formula & symmetry & functional & remark & predicted least direct gap [eV] \\
\hline
PuOF2 & Immm & ML-HSE06 hybrid DFT & - & 3.32 \\
K$_2$SnSi$_3$O$_9$ & R3 & ML-r2SCAN meta-GGA & - & 4.92 \\
K$_3$CuS$_2$ & I4$_1$32 & ML-HSE06 hybrid DFT & - & 3.36 \\
Rb$_2$BaHfO$_4$ & P2/c & ML-HSE06 hybrid DFT & - & 4.57 \\
KInTeS & I2$_1$2$_1$2$_1$ & ML-r2SCAN+rVV10 & - & 2.25 \\
Ag$_2$Nb$_2$P$_2$S$_{11}$ & P2$_1$/m & ML-HSE06 hybrid DFT & - & 1.94 \\
P$_9$H$_{12}$N$_2$O$_2$S & P2$_1$ & ML-r2SCAN+rVV10 & - & 2.58 \\
Pr$_2$CdSnO$_6$ & P2$_1$/c & ML-PBE0 & 4f levels left out & 5.11 \\